Surrogate-model predictions

Task: estimate the ML-r2SCAN+rVV10 result for P42/mnm TaO2(100) on R-3c AlF3(10-11) (remark: this method failed a lab check: work of separation).
Answer: ideal work of separation (W_sep) 2.19 J/m^2